Approximate values from a learned model for materials that may not exist:

Crystal  Functional  Remark  Result
scheelite-type CaWO$_{4}$(001)/cubic SiGe(110) junction, lattice match 2  ML-r2SCAN+rVV10 with HSE06 band edges  -  ΔE$_{v}$ (CaWO$_{4}$ relative to SiGe) -4.59 eV
Fm-3m NdN(100) on Fm-3m LiBr(100)  ML-r2SCAN+rVV10 with HSE06 band edges  4f levels left out  ΔE$_{v}$ (NdN relative to LiBr) 2.65 eV
cubic SrTiO$_{3}$(100)/cubic Si(110) junction, lattice match 2  ML-r2SCAN+rVV10 with HSE06 band edges  -  ΔE$_{v}$ (SrTiO$_{3}$ relative to Si) -2.46 eV
tetragonal NbO$_{2}$(101)/orthorhombic Cd$_{2}$GeAs$_{4}$(100) junction  ML-r2SCAN+rVV10 with HSE06 band edges  -  ΔE$_{v}$ (NbO$_{2}$ relative to Cd$_{2}$GeAs$_{4}$) -0.66 eV
tetragonal Bi$_{2}$O$_{2}$Se(112)/cubic InP(110) junction  ML-r2SCAN+rVV10 with HSE06 band edges  -  ΔE$_{v}$ (Bi$_{2}$O$_{2}$Se relative to InP) -0.45 eV
Pm-3m CsCl(100) on Fm-3m PbS(100)  ML-r2SCAN+rVV10 with HSE06 band edges  -  ΔE$_{v}$ (CsCl relative to PbS) -3.25 eV
I41/amd TiO2(101) on P63/mmc InGaO3(0001)  ML-r2SCAN+rVV10 with HSE06 band edges  -  ΔE$_{v}$ (TiO$_{2}$ relative to InGaO$_{3}$) 0.14 eV
cubic perovskite RbCaF$_{3}$(100)/tetragonal La$_{2}$O$_{2}$Te(102) junction  ML-r2SCAN+rVV10 with HSE06 band edges  -  ΔE$_{v}$ (RbCaF$_{3}$ relative to La$_{2}$O$_{2}$Te) -5.70 eV
γ-Sr$_{2}$GeSe$_{4}$(100)/cubic InP(110) junction  ML-r2SCAN+rVV10 with HSE06 band edges  -  ΔE$_{v}$ (Sr$_{2}$GeSe$_{4}$ relative to InP) -0.95 eV
P-3m1 La2O2S(01-11) on Fm-3m GeTe(111)  ML-r2SCAN+rVV10 with HSE06 band edges  -  ΔE$_{v}$ (La$_{2}$O$_{2}$S relative to GeTe) -2.47 eV
P4/nmm BaHI(001) on P63/mmc SrPtO3(11-20)  ML-r2SCAN+rVV10 with HSE06 band edges  -  ΔE$_{v}$ (BaHI relative to SrPtO$_{3}$) 0.93 eV
cubic LiBr(100)/tetragonal AgAlS$_{2}$(101) junction  ML-r2SCAN+rVV10 with HSE06 band edges  -  ΔE$_{v}$ (LiBr relative to AgAlS$_{2}$) -1.35 eV
β-TeO$_{3}$(11-20)/B1 MgO(100) junction, lattice match 2  ML-r2SCAN+rVV10 with HSE06 band edges  -  ΔE$_{v}$ (TeO$_{3}$ relative to MgO) -1.77 eV
trigonal SrMg$_{2}$Sb$_{2}$(10-11)/defect chalcopyrite ZnIn$_{2}$Se$_{4}$(100) junction  ML-r2SCAN+rVV10 with HSE06 band edges  -  ΔE$_{v}$ (SrMg$_{2}$Sb$_{2}$ relative to ZnIn$_{2}$Se$_{4}$) 1.73 eV
cubic LaN(100)/cubic BaSnO$_{3}$(100) junction  ML-r2SCAN+rVV10 with HSE06 band edges  -  ΔE$_{v}$ (LaN relative to BaSnO$_{3}$) 2.08 eV
orthorhombic BaPdS$_{2}$(010)/rhombohedral MoS$_{2}$(0001) junction  ML-r2SCAN+rVV10 with HSE06 band edges  -  ΔE$_{v}$ (BaPdS$_{2}$ relative to MoS$_{2}$) 0.46 eV